Machine-learning estimates, not calculations

estimated r²SCAN+rVV10 run on hexagonal NiSb(0001) on top of hexagonal Cd(0001) finished: interface separation energy = 2.17 J m⁻²
estimated r²SCAN+rVV10 run on cubic GaSb(110) on top of tetragonal Ba2SnO4(001) finished: interface separation energy = 0.34 J m⁻²
estimated r²SCAN+rVV10 run on cubic Nb3Sn(110) on top of orthorhombic TiSi(001) finished: interface separation energy = 4.14 J m⁻²
estimated r²SCAN+rVV10 run on cubic VRh3(110) on top of tetragonal TaO2(110) finished: interface separation energy = 2.45 J m⁻²
estimated r²SCAN+rVV10 run on trigonal MgI2(0001) on top of tetragonal Ba2ZnN2(001) finished: interface separation energy = 0.35 J m⁻²
estimated r²SCAN+rVV10 run on orthorhombic NbB(010) on top of cubic ScPtSb(110) (remark: this method failed a lab check: work of separation) finished: interface separation energy = 3 J m⁻²
estimated r²SCAN+rVV10 run on trigonal CaZn2As2(10-11) on top of orthorhombic SrHfO3(010) finished: interface separation energy = 1.11 J m⁻²
estimated r²SCAN+rVV10 run on P63/mmc Tm(0001) on Fm-3m ScB12(111) finished: interface separation energy = 4.94 J m⁻²
estimated r²SCAN+rVV10 run on rhombohedral PdCoO2(01-12) on top of hexagonal Hf2S(10-12) finished: interface separation energy = 3.87 J m⁻²
estimated r²SCAN+rVV10 run on Fdd2 Y3Ge5(011) on P63/mmc Zr(10-11) finished: interface separation energy = 3.12 J m⁻²
estimated r²SCAN+rVV10 run on orthorhombic Na2PtO2(010) on top of cubic CaS(100) finished: interface separation energy = 0.74 J m⁻²
estimated r²SCAN+rVV10 run on tetragonal MoO2(101) on top of hexagonal MnTe(10-12) (remark: this method failed a lab check: work of separation) finished: interface separation energy = 1.26 J m⁻²
estimated r²SCAN+rVV10 run on cubic Na(111) on top of cubic Fe(110) finished: interface separation energy = 1.56 J m⁻²
estimated r²SCAN+rVV10 run on hexagonal Co(10-11) on top of cubic Cu3NbSe4(110) (remark: this method failed a lab check: work of separation) finished: interface separation energy = 1.65 J m⁻²
estimated r²SCAN+rVV10 run on hexagonal Pd2Si(0001) on top of trigonal HfS2(0001) (remark: this method failed a lab check: work of separation) finished: interface separation energy = 1.03 J m⁻²
estimated r²SCAN+rVV10 run on Na(110) on BeO(10−10) (wurtzite structure) (remark: this method failed a lab check: a work of adhesion's change between two substrates) finished: work of interfacial separation per unit area = 0.39 J m⁻²